{"formula": "Pnma BiCuS2(001) on P21/m ZrS3(001)", "xc": "ML-r2SCAN+rVV10 with HSE06 band edges", "band offset VBM(BiCuS2) − VBM(ZrS3) [eV]": 0.70}
{"formula": "zirconia (100) [Pca2_1]/Ga2AsP (100) [P-4m2] [zincblende (110)] junction", "xc": "ML-r2SCAN+rVV10 with HSE06 band edges", "band offset VBM(ZrO2) − VBM(Ga2AsP) [eV]": -3.61}
{"formula": "lithium niobite (0001) [P6_3/mmc]/zinc selenide (110) [F-43m] junction", "xc": "ML-r2SCAN+rVV10 with HSE06 band edges", "band offset VBM(LiNbO2) − VBM(ZnSe) [eV]": 2.46}
{"formula": "Ca3SiO (110) [Pnma]/La2GeI2 (0001) [R-3m] junction, lattice match 2", "xc": "ML-r2SCAN+rVV10 with HSE06 band edges", "band offset VBM(Ca3SiO) − VBM(La2GeI2) [eV]": 0.91}
{"formula": "P63mc CdBr2(0001) [4H polytype] on Pm-3m BaSnO3(100)", "xc": "ML-r2SCAN+rVV10 with HSE06 band edges", "band offset VBM(CdBr2) − VBM(BaSnO3) [eV]": -1.42}
{"formula": "calcium zirconate (010) [Pnma]/silicon (100) [Fd-3m] junction", "xc": "ML-r2SCAN+rVV10 with HSE06 band edges", "band offset VBM(CaZrO3) − VBM(Si) [eV]": -3.72}
{"formula": "molybdenum diselenide (0001) [P6_3/mmc]/Zn3Mo2O9 (001) [P2_1/m] junction", "xc": "ML-r2SCAN+rVV10 with HSE06 band edges", "band offset VBM(MoSe2) − VBM(Zn3Mo2O9) [eV]": 1.71}
{"formula": "zinc silicate (21-31) [R-3]/Sr2Sn (001) [Pnma] junction", "xc": "ML-r2SCAN+rVV10 with HSE06 band edges", "band offset VBM(Zn2SiO4) − VBM(Sr2Sn) [eV]": -4.20}
{"formula": "actinium oxybromide (001) [P4/nmm]/RbAgO (110) [I4/mmm] junction", "xc": "ML-r2SCAN+rVV10 with HSE06 band edges", "band offset VBM(AcOBr) − VBM(RbAgO) [eV]": -3.09}
{"formula": "HgCdTe2 (001) [P-4m2] [zincblende (100)]/CsS (101) [Immm] junction, lattice match 3", "xc": "ML-r2SCAN+rVV10 with HSE06 band edges", "band offset VBM(HgCdTe2) − VBM(CsS) [eV]": 0.17}
{"formula": "lanthanum oxytelluride (103) [I4/mmm]/germanium dioxide (100) [P4_2/mnm] junction", "xc": "ML-r2SCAN+rVV10 with HSE06 band edges", "band offset VBM(La2O2Te) − VBM(GeO2) [eV]": 3.50}
{"formula": "cesium fluoride (100) [Fm-3m]/AlInP2 (100) [P-4m2] [zincblende (110)] junction", "xc": "ML-r2SCAN+rVV10 with HSE06 band edges", "band offset VBM(CsF) − VBM(AlInP2) [eV]": -3.07}